{"formula": "Pd4Ag7Au", "sg": "P-1", "xc": "ML-PBEsol + spin-orbit coupling", "resistivity ρ at 300 K [μΩ cm]": 3.38}
{"formula": "AlGaPt", "sg": "Pmm2", "xc": "ML-PBEsol + spin-orbit coupling", "resistivity ρ at 300 K [μΩ cm]": 13.4}
{"formula": "YScIn₈Fe", "sg": "P4/mmm", "xc": "ML-PBEsol + spin-orbit coupling", "resistivity ρ at 300 K [μΩ cm]": 26.8}
{"formula": "PtIn₂Te₅", "sg": "R3m", "xc": "ML-DFT-r2SCAN", "resistivity ρ at 300 K [μΩ cm]": 104}